Surrogate-model predictions

surrogate HSE06 run on monoclinic HfO2, Li_Hf-O_i pair finished: energy released by the reaction Li_Hf(0) + O_i(+1) → Li_Hf–O_i(+1) = 1.94 eV
ML-estimated HSE06 run on α-quartz SiO2, 1NN complex of the As-on-Si substitution with the Li interstitial finished: energy lowering upon pairing, As_Si(0) + Li_i(+1) → As_Si–Li_i(+1) = 0.31 eV
ML-HSE06 run on InGaZnO4 (P2/m), nearest-neighbour configuration of the Se_O substitutional defect and the In_Zn substitutional defect, an ordered alloy finished: binding energy of the complex formed via In_Zn(+1) + Se_O(+1) → In_Zn–Se_O(+2) = -0.46 eV
surrogate HSE06 run on 3C-SiC, Ga_Si-Ge_C pair finished: energy lowering upon pairing, Ga_Si(-1) + Ge_C(0) → Ga_Si–Ge_C(-1) = -0.21 eV
ML-estimated HSE06 run on α-GaN, Se-on-N substitution in the first coordination shell of an interstitial N atom finished: neutral-state association energy = 0.97 eV